{"compound": "Sr3Sn2O7(100) [Cmcm]/BiScO3(010) [Cc] interface", "method": "ML-r2SCAN+rVV10 with HSE06 band edges", "CBO (Sr3Sn2O7 relative to BiScO3) [eV]": 0.1}